ML-r²SCAN+rVV10 predicts that an I4$_{1}$/amd Sn(100)/Fm$\bar{3}$m SnTe(100) junction (remark: this method failed a lab check) has a separation work of 0.61 J/m^2.
ML-r²SCAN with HSE06's shift gives non-crystalline Al$_{0.65}$Sc$_{0.2}$La$_{0.15}$O$_{1.5}$ (remark: a learned potential made the glass; this method failed a lab check) an estimated Tauc gap of 6.03 eV.